Estimates from a network trained on simulations for possibly hypothetical materials (not first-principles results)

Q: What does ML-r²SCAN give for H3 I1 Ra2 (P-3m1)?
A: The electron polaron mass is 0.69 m_e.

Q: What does ML-r²SCAN+rVV10 and r²SCAN give for Ca4 I6 O1 (P6_3mc)?
A: The electron polaron mass is 4.03 m_e.

Q: What does ML-r²SCAN give for Sc2Sn2O7 (Fd-3m)?
A: The electron polaron mass is 0.98 m_e.

Task: estimate the ML-r²SCAN+rVV10 and r²SCAN result for Al5 Li1 Se8 (P-42m).
Answer: electron polaron mass 0.376 m_e

Task: estimate the ML-r²SCAN result for O6 Se1 Si1 Sr1 (P312).
Answer: electron polaron mass 1.21 m_e

Q: What does ML-r²SCAN give for O7 Ti1 V2 (Pa-3)?
A: The electron polaron mass is 1.37 m_e.

Q: What does ML-r²SCAN+rVV10 and r²SCAN give for Ag1 Al1 Ge1 Se4 (I-4)?
A: The electron polaron mass is 0.375 m_e.

Task: estimate the ML-r²SCAN result for Bi2 Ca1 O4 (Pnma).
Answer: electron polaron mass 1.27 m_e

Q: What does ML-r²SCAN+rVV10 and r²SCAN give for C18H12N6O4Zn (C2)?
A: The electron polaron mass is 9.4 m_e.

Q: What does ML-r²SCAN+rVV10 and r²SCAN give for As7 K6 Pt3 Te6 (P1)?
A: The electron polaron mass is 0.94 m_e.

Q: What does ML-r²SCAN give for Cd2 Ge3 O8 (C2/m)?
A: The electron polaron mass is 0.337 m_e.

Task: estimate the ML-r²SCAN+rVV10 and r²SCAN result for Hg1 Mg3 S4 (Pmn2_1).
Answer: electron polaron mass 0.334 m_e